Estimates from a network trained on simulations for known or invented materials (not first-principles results).

With ML-r2SCAN meta-GGA, we obtain for Pt2CoCr3 (R32) a longitudinal speed of sound of 4.78 km s⁻¹.
With ML-r2SCAN+rVV10, we obtain for HfU2Rb2Te6 (C2/m) a longitudinal speed of sound of 2.76 km s⁻¹.
Calculations on RbF (Pm-3m) with ML-r2SCAN+rVV10 yield a longitudinal speed of sound of 3.69 km s⁻¹.
With ML-r2SCAN+rVV10, we obtain for IrLa4TeS2 (P2/m) a longitudinal speed of sound of 4.03 km s⁻¹.
With ML-r2SCAN meta-GGA, we obtain for WPbLa2Se3O12 (P21/c) a longitudinal speed of sound of 3.95 km s⁻¹.
Calculations on ZrTiNi (Pnma) with ML-r2SCAN meta-GGA yield a longitudinal speed of sound of 5.40 km s⁻¹.
Calculations on Pt2Mg5As (I4/mcm) with ML-r2SCAN meta-GGA yield a longitudinal speed of sound of 4.17 km s⁻¹.
Calculations on Ga2VGe (I-4m2) with ML-r2SCAN meta-GGA yield a longitudinal speed of sound of 5.49 km s⁻¹.
With ML-r2SCAN+rVV10, we obtain for La4Rh2Te (R-3m) a longitudinal speed of sound of 3.19 km s⁻¹.
With ML-r2SCAN meta-GGA, we obtain for Pd2Ga2Zn5MnLa2 (Cmcm) a longitudinal speed of sound of 4.24 km s⁻¹.
With ML-r2SCAN meta-GGA, we obtain for GaZr3 (P63/mmc) a longitudinal speed of sound of 4.97 km s⁻¹.
Calculations on RbCuNpSe3 (Cmcm) with ML-r2SCAN meta-GGA yield a longitudinal speed of sound of 3.02 km s⁻¹.